Estimated by a model fitted to DFT

PtAl(111)/FePd(101) interface / ML-estimated r2SCAN+rVV10 / interfacial work of separation: 3.37 J/m^2
MoSi<sub>2</sub>(101)/SrN<sub>6</sub>(001) interface / ML-estimated r2SCAN+rVV10 (remark: this method failed a lab check: work of separation) / interfacial work of separation: 0.87 J/m^2
Sn(100) on ReO3(110) (rhenium trioxide structure) / ML-estimated r2SCAN+rVV10 (remark: this method has passed no lab check, and failed one on pairs that react) / interfacial work of separation: 0.58 J/m^2
YAg(110)/Nb<sub>3</sub>Pt(100) interface / ML-estimated r2SCAN+rVV10 / interfacial work of separation: 3.52 J/m^2
SmRh(100)/rhombohedral Al<sub>2</sub>O<sub>3</sub>(0001) interface / ML-estimated r2SCAN+rVV10 (remark: this method failed a lab check: work of separation) / interfacial work of separation: 2.17 J/m^2
SrGa<sub>4</sub>(101)/Y<sub>3</sub>Ge<sub>5</sub>(011) interface / ML-estimated r2SCAN+rVV10 / interfacial work of separation: 1.58 J/m^2
Ta<sub>2</sub>B(001)/hexagonal Co(0001) interface / ML-estimated r2SCAN+rVV10 / interfacial work of separation: 5.12 J/m^2
V(110) deposited on NiGe(210) (MnP type) / ML-estimated r2SCAN+rVV10 (remark: this method has passed no lab check, and failed one on pairs that react) / interfacial work of separation: 3.84 J/m^2
Co<sub>2</sub>Si(001)/Mo<sub>3</sub>Ge(100) interface / ML-estimated r2SCAN+rVV10 / interfacial work of separation: 4.61 J/m^2
LuRh<sub>2</sub>(110)/Ti<sub>2</sub>InN(0001) interface / ML-estimated r2SCAN+rVV10 / interfacial work of separation: 4.76 J/m^2
YCo<sub>5</sub>(0001)/Bi<sub>2</sub>Te<sub>3</sub>(0001) interface / ML-estimated r2SCAN+rVV10 (remark: this method failed a lab check: work of separation) / interfacial work of separation: 1.54 J/m^2
Cd(0001) deposited on NiSi(011) (MnP type) / ML-estimated r2SCAN+rVV10 (remark: this method has passed no lab check, and failed one on pairs that react) / interfacial work of separation: 1.59 J/m^2
P63/mmc Ti2InN(0001) on R-3c AlF3(0001) / ML-estimated r2SCAN+rVV10 (remark: this method failed a lab check: work of separation) / interfacial work of separation: 1.92 J/m^2
Ag(001) deposited on Ti<sub>2</sub>N(111) (anti-rutile type) / ML-estimated r2SCAN+rVV10 (remark: this method has passed no lab check, and failed one on pairs that react) / interfacial work of separation: 2.27 J/m^2
Sn(101)/ScGe(111) interface / ML-estimated r2SCAN+rVV10 / interfacial work of separation: 1.33 J/m^2
TiAl(101) deposited on TiSi<sub>2</sub>(010) (C49 structure) / ML-estimated r2SCAN+rVV10 (remark: this method has passed no lab check, and failed one on pairs that react) / interfacial work of separation: 3.69 J/m^2
I41/amd WB(112) on Cmcm VB(010) / ML-estimated r2SCAN+rVV10 / interfacial work of separation: 6.39 J/m^2
Pt(001) on Al-ended Ti3AlC2(0001) (312 MAX structure) / ML-estimated r2SCAN+rVV10 (remark: this method has passed no lab check, and failed one on pairs that react) / interfacial work of separation: 5.58 J/m^2
P63/mmc AlTi4N3(0001) on R-3m Ba3V2O8(0001) / ML-estimated r2SCAN+rVV10 (remark: this method failed a lab check: work of separation) / interfacial work of separation: 0.63 J/m^2
RuP<sub>2</sub>(010)/InNbO<sub>4</sub>(010) interface / ML-estimated r2SCAN+rVV10 / interfacial work of separation: 1.31 J/m^2
I4/mmm MoSi2(110) on F-43m CdTe(111)B / ML-estimated r2SCAN+rVV10 (remark: this method failed a lab check: work of separation) / interfacial work of separation: 1.38 J/m^2
Ru<sub>2</sub>Si(001)/VB(111) interface / ML-estimated r2SCAN+rVV10 / interfacial work of separation: 4.73 J/m^2
Ti(0001) deposited on TaSi<sub>2</sub>(11−21) (C40 type) / ML-estimated r2SCAN+rVV10 (remark: this method has passed no lab check, and failed one on pairs that react) / interfacial work of separation: 4.58 J/m^2
hexagonal Co(0001)/ScSb(100) interface / ML-estimated r2SCAN+rVV10 / interfacial work of separation: 2.31 J/m^2